Machine-learning estimates, not calculations

[ML-predicted r2SCAN+rVV10] cubic Pd(111)/tetragonal Mo5Ge3(110) interface: interfacial work of separation = 4.44 J/m2
[ML-predicted r2SCAN+rVV10] P-6m2 WN(10-10) on Pnma BaCl2(001) (remark: this method failed a lab check: work of separation): interfacial work of separation = 0.34 J/m2
[ML-predicted r2SCAN+rVV10] cubic NbRh3(110)/rhombohedral Bi2Te3(0001) interface (remark: this method failed a lab check: work of separation): interfacial work of separation = 2.15 J/m2
[ML-predicted r2SCAN+rVV10] orthorhombic SrRuO3(010)/cubic Ni3Si(100) interface: interfacial work of separation = 3.52 J/m2
[ML-predicted r2SCAN+rVV10] hexagonal BN(0001)/trigonal GaPO4(10-10) interface: interfacial work of separation = 0.25 J/m2
[ML-predicted r2SCAN+rVV10] cubic MgPd(100)/hexagonal Ru(0001) interface: interfacial work of separation = 3.45 J/m2
[ML-predicted r2SCAN+rVV10] W(100) (Im-3m)/monoclinic In2Si2O7(010) interface (remark: this method failed a lab check: work of separation): interfacial work of separation = 3.19 J/m2
[ML-predicted r2SCAN+rVV10] cubic Cu(111)/cubic YB12(111) interface: interfacial work of separation = 4.15 J/m2
[ML-predicted r2SCAN+rVV10] hexagonal YbSi2(11-20)/cubic GaAs(111)A interface (remark: this method failed a lab check: work of separation): interfacial work of separation = 1.5 J/m2
[ML-predicted r2SCAN+rVV10] rhombohedral PdCoO2(01-12)/tetragonal CuGaS2(110) interface (remark: this method failed a lab check: work of separation): interfacial work of separation = 0.87 J/m2
[ML-predicted r2SCAN+rVV10] tetragonal IrO2(100)/monoclinic CuNbO3(110) interface (remark: this method failed a lab check: work of separation): interfacial work of separation = 1.96 J/m2
[ML-predicted r2SCAN+rVV10] F-43m YPtSb(110) on I-42m Cu2HgGeS4(110): interfacial work of separation = 1.48 J/m2
[ML-predicted r2SCAN+rVV10] MgB-terminated MgB2(10−14) covered by Ag(111) (remark: this method has passed no lab check, and failed one on pairs that react): interfacial work of separation = 1.95 J/m2
[ML-predicted r2SCAN+rVV10] Pm-3m Ni3Si(110) on R-3 CaMgC2O6(10-11) (remark: this method failed a lab check: work of separation): interfacial work of separation = 0.96 J/m2
[ML-predicted r2SCAN+rVV10] cubic ScS(100)/cubic Rb2O(100) interface (remark: this method failed a lab check: work of separation): interfacial work of separation = 0.24 J/m2
[ML-predicted r2SCAN+rVV10] cubic LuMg(110)/tetragonal In(001) interface: interfacial work of separation = 1.96 J/m2
[ML-predicted r2SCAN+rVV10] cubic ScPd3(111)/hexagonal Sm(0001) interface: interfacial work of separation = 3.09 J/m2
[ML-predicted r2SCAN+rVV10] R-3m NaRhO2(10-14) on P42/mnm MgF2(110): interfacial work of separation = 0.89 J/m2
[ML-predicted r2SCAN+rVV10] hexagonal Ru(10-10)/monoclinic CuAl(11-2) interface: interfacial work of separation = 4.23 J/m2
[ML-predicted r2SCAN+rVV10] cubic LiGa(100)/hexagonal SrAgP(10-10) interface (remark: this method failed a lab check: work of separation): interfacial work of separation = 0.98 J/m2
[ML-predicted r2SCAN+rVV10] orthorhombic TlAgTe(100)/orthorhombic AlGaN2(100) [wurtzite (11-20)] interface: interfacial work of separation = 0.67 J/m2
[ML-predicted r2SCAN+rVV10] monoclinic LaVO4(001)/cubic OsSi(110) interface: interfacial work of separation = 1.16 J/m2
[ML-predicted r2SCAN+rVV10] tetragonal CuAlTe2(103)/cubic GaSb(110) interface: interfacial work of separation = 0.7 J/m2
[ML-predicted r2SCAN+rVV10] tetragonal Hf3Ge2(100)/orthorhombic CuSbS2(100) interface (remark: this method failed a lab check: work of separation): interfacial work of separation = 2.92 J/m2
[ML-predicted r2SCAN+rVV10] orthorhombic CaTiO3(100)/cubic K2S(110) interface: interfacial work of separation = 0.83 J/m2
[ML-predicted r2SCAN+rVV10] P-3m1 Ag2F(10-10) on Fm-3m ThGe(100): interfacial work of separation = 2.23 J/m2
[ML-predicted r2SCAN+rVV10] tetragonal ZrH2(101)/hexagonal C(0001) interface: interfacial work of separation = 0.48 J/m2
[ML-predicted r2SCAN+rVV10] 6H SiC(10-10)/hexagonal AlN(10-10) interface: interfacial work of separation = 4.41 J/m2
[ML-predicted r2SCAN+rVV10] monoclinic Pt5Se4(001)/cubic LaBi(100) interface: interfacial work of separation = 1.27 J/m2
[ML-predicted r2SCAN+rVV10] monoclinic Ba2TiO4(010)/orthorhombic Ag2SeO4(001) interface: interfacial work of separation = 0.89 J/m2
[ML-predicted r2SCAN+rVV10] Pm-3m YbHg(110) on I41/amd TiO2(101) (remark: this method failed a lab check: work of separation): interfacial work of separation = 1.86 J/m2
[ML-predicted r2SCAN+rVV10] cubic ThGe(100)/cubic Sc3InN(100) interface: interfacial work of separation = 3.04 J/m2